## RbYS2 (10-14)/Sn2S3 (101) interface
ML-r2SCAN+rVV10 results
remark: this method failed a lab check
W_sep: 0.36 J/m2

## hexagonal MoTe2 (0001)/Pt (111) interface, lattice match 2
ML-r2SCAN+rVV10 results
remark: this method failed a lab check
W_sep: 1.52 J/m2

## rhombohedral Al2O3 (01-12)/Li2S (111) interface
ML-r2SCAN+rVV10 results
remark: this method failed a lab check
W_sep: 0.86 J/m2

## Fm-3m HfN(100) on I4/mmm Na4OI2(001)
ML-r2SCAN+rVV10 results
remark: this method failed a lab check
W_sep: 0.41 J/m2